Machine-learning estimates, not calculations

| Crystal | Symmetry | Case | Method | Result |
|---|---|---|---|---|
| wurtzite GaN | P63mc | Be on Ga's site next to interstitial N | ML-estimated HSE06 | pairing energy for Be_Ga′ + Nᵢ• ⇌ (Be_Ga-Nᵢ)× (positive if bound) 1.59 eV |
| monoclinic HfO₂ | - | Cr in an interstitial position complexed with a Ca atom occupying a Hf lattice site | surrogate HSE06 | pairing energy for Ca_Hf′′ + Crᵢ′ ⇌ (Ca_Hf-Crᵢ)′′′ (positive if bound) -0.11 eV |
| wurtzite AlN | P6₃mc, hexagonal | Si atom occupying a N lattice site complexed with a Si atom occupying an Al lattice site | ML-predicted HSE06 | pairing energy for Si_Al• + Si_N× ⇌ (Si_Al-Si_N)• (positive if bound) 0.73 eV |
| diamond cubic Si | - | Cu in an interstitial position complexed with Te at a substitutional site | ML-predicted HSE06 | pairing energy for neutral pair from neutral constituents (positive if bound) 0.61 eV |
| ordered Hf₀.₅Zr₀.₅O₂ | Pc, monoclinic | Ta atom occupying a Zr lattice site complexed with a Ba atom occupying a Zr lattice site, alloy in an ordered configuration | ML-HSE06 | pairing energy for neutral pair from neutral constituents (positive if bound) 3.46 eV |
| rutile GeO2 | P42/mnm | Na on Ge's site next to P on O's site | surrogate HSE06 | pairing energy for Na_Ge′ + P_O• ⇌ (Na_Ge-P_O)× (positive if bound) 4.18 eV |
| beta-Si₃N₄ | P6₃/m, hexagonal | O in an interstitial position complexed with a Zr atom occupying a Si lattice site | ML-predicted HSE06 | pairing energy for Fermi level at the conduction band minimum (positive if bound) -0.68 eV |
| alpha-quartz SiO₂ | - | Si self-interstitial complexed with a Cu atom occupying a Si lattice site | ML-estimated HSE06 | pairing energy for Cu_Si× + Siᵢ•• ⇌ (Cu_Si-Siᵢ)•• (positive if bound) 4.32 eV |